Surrogate-model predictions

[ML-HSE06] HfO2 [Pca21], P_O-Cr_i pair: pair binding energy at total charge +1 = 1.48 eV
[surrogate HSE06] α-Al2O3 [R-3c], Se on the O sublattice and a single Zr atom replacing Al on neighbouring sites (remark: shallow levels aren't counted): position of the +4/+3 level above the VBM = 0.06 eV